Estimated by a model fitted to DFT

When substitutional Ti on the Al sublattice beside B in place of one La atom in rhombohedral LaAlO3 is calculated with ML-HSE06 (remark: shallow levels aren't counted), the -1/-2 level, VBM-referenced is 4.44 eV.

We ran ML-HSE06 on a complex of phosphorus in place of one carbon atom and a nitrogen atom at an interstitial site in diamond (remark: shallow levels aren't counted) and found that its position of the 0/-1 level above the VBM is 5.1 eV.

We ran estimated HSE06 on Br in place of one O atom paired with a Cd atom occupying a Ge site in alpha-quartz GeO2 (remark: shallow levels aren't counted) and found that its (0/-1) level measured from the valence band maximum is 2.03 eV.

We ran ML-estimated HSE06 on a nearest-neighbor pair of strontium on the gallium site and substitutional phosphorus on the gallium sublattice in InGaZnO4 (P2/m) (an ordered alloy) (remark: shallow levels aren't counted) and found that its thermodynamic +2/+1 level above the valence band is 0.21 eV.

When Ga on Zr's site next to Zn on Zr's site in monoclinic ZrO2 (P21/c) is calculated with estimated HSE06 (remark: shallow levels aren't counted), the transition level above valence band (0/-1) is 1 eV.

We ran surrogate HSE06 on Cl on the As sublattice and one F atom in place of a host As atom side by side in zinc-blende GaAs (remark: shallow levels aren't counted) and found that its +2/0 thermodynamic level (from VBM) is 0.75 eV.

We ran ML-estimated HSE06 on the nearest-neighbour configuration of the Li_Si substitutional defect and an interstitial O atom in SiGe, ordered as zinc blende (the real alloy is random) (remark: shallow levels aren't counted) and found that its location of ε(-2/-3) above the valence band edge is 1.06 eV.

We ran ML-HSE06 on a Ba atom occupying a Zr site paired with an Y_Zr substitution in HfZrO4 (Pc) (an ordered alloy) (remark: shallow levels aren't counted) and found that its transition level above valence band (-1/-3) is 1.71 eV.

We ran ML-HSE06 on a Te atom occupying a N site beside a Cd_Ga substitution in wurtzite GaN (remark: shallow levels aren't counted) and found that its +3/+2 level, VBM-referenced is 0.07 eV.

We ran ML-estimated HSE06 on Li on the Si sublattice as a nearest neighbour of Sn at a site normally held by Si in alpha-quartz SiO2 (remark: shallow levels aren't counted) and found that its +1/0 level relative to the VBM is 1.73 eV.

When Ti occupying one Hf site with substitutional W on the Hf site as its nearest neighbour in monoclinic HfO2 (P21/c) is calculated with estimated HSE06 (remark: shallow levels aren't counted), the +2/+1 level, VBM-referenced is 2.9 eV.

When aluminum substituting for zinc next to an extra, interstitial cobalt atom in wurtzite ZnO is calculated with ML-HSE06 (remark: shallow levels aren't counted), the thermodynamic charge transition level (+3/+2) from the valence band is 0.74 eV.

We ran estimated HSE06 on the nearest-neighbour pair of substitutional Re on the Sc site and Zr at a site normally held by Sc in bixbyite Sc2O3 (remark: shallow levels aren't counted) and found that its transition level for +2/+1 relative to the VBM is 3.91 eV.

We ran ML-predicted HSE06 on interstitial F as a nearest neighbour of Cl substituting for O in bixbyite In2O3 (remark: shallow levels aren't counted) and found that its +1/0 thermodynamic level (from VBM) is 0.5 eV.

When the nearest-neighbour pair of the Sn-on-Zn substitution and the Sn-on-Zn substitution in zinc-blende ZnSe (F-43m) is calculated with ML-estimated HSE06 (remark: shallow levels aren't counted), the +4/+2 level relative to the VBM is 0.79 eV.

We ran ML-predicted HSE06 on the Sc_Hf-V_Hf complex in hafnon, HfSiO4 (remark: shallow levels aren't counted) and found that its E(0/-1) − E_VBM is 1.26 eV.